an ML model of a dielectric-dependent hybrid + SOC predicts that Ba0.5Pb0.5TiO3/KTa0.5Nb0.5O3 on K0.5Ag0.5NbO3(001) (remark: this method failed a lab check) has an electron barrier from the first layer into the second of -0.15 eV.